Approximate values from a learned model for known or invented materials:

When a TiIr/germanium(110) stack is calculated with ML-DFT-r2SCAN, the interface energy is 0.6 J/m². We ran ML-DFT-r2SCAN on a Zr5Si3/InGaAs2(110) stack and found that its interface energy is 0.2 J/m². When a RhSn/gallium nitride (000-1) stack is calculated with ML-DFT-r2SCAN, the interface energy is 1.7 J/m². We ran ML-DFT-r2SCAN on a rhenium trioxide/germanium(111) stack and found that its interface energy is -0.8 J/m². We ran ML-DFT-r2SCAN on ZrMo2 on AlGaN2(000-1) and found that its interface energy is -0.6 J/m². We ran ML-DFT-r2SCAN on a HfZn2/6H-SiC(000-1) stack and found that its interface energy is 1.0 J/m². We ran ML-DFT-r2SCAN on Nb3Sn on Si(111), with segregated P and found that its interface energy is 0.0 J/m². We ran ML-DFT-r2SCAN on ReO3 on BP(001) and found that its interface energy is -1.5 J/m². When a Pt3Sn/InAlP2(001) stack is calculated with ML-DFT-r2SCAN, the interface energy is 0.1 J/m². When LaSn3 on BeTe(001) is calculated with ML-DFT-r2SCAN, the interface energy is -0.4 J/m². We ran ML-DFT-r2SCAN on K on β-Ga2O3(100) and found that its interface energy is -1.2 J/m². We ran ML-DFT-r2SCAN on a V3Pd/indium arsenide (110) stack and found that its interface energy is 0.7 J/m². When YAg on AlGaN2(10-10) is calculated with ML-DFT-r2SCAN, the interface energy is -0.9 J/m². When a Ti3Pt/indium phosphide (110) stack is calculated with ML-DFT-r2SCAN, the interface energy is -0.3 J/m². We ran ML-DFT-r2SCAN on a Pt2Te3/silicon(100) stack, with Zn segregated at the interface and found that its interface energy is 0.3 J/m². We ran ML-DFT-r2SCAN on PdSi on H-terminated diamond(001) and found that its interface energy is 1.4 J/m². When an yttrium antimonide/AlGaSb2(001) stack is calculated with ML-DFT-r2SCAN, the interface energy is 0.6 J/m². When a platinum dialuminide/3C-SiC(110) stack is calculated with ML-DFT-r2SCAN, the interface energy is 2.1 J/m². When YCu2 on β-Ga2O3(001) is calculated with ML-DFT-r2SCAN, the interface energy is -3.2 J/m². We ran ML-DFT-r2SCAN on a NbRh3/6H-SiC(000-1) stack and found that its interface energy is 0.8 J/m². We ran ML-DFT-r2SCAN on an indium bismuthide/Ga2AsSb(110) stack and found that its interface energy is 0.4 J/m². We ran ML-DFT-r2SCAN on a ZrRu/gallium nitride (000-1) stack and found that its interface energy is 1.5 J/m². We ran ML-DFT-r2SCAN on an IrSn2/AlGaN2(000-1) stack and found that its interface energy is 2.2 J/m². We ran ML-DFT-r2SCAN on a TiPt8/zinc oxide (000-1) stack and found that its interface energy is 0.9 J/m².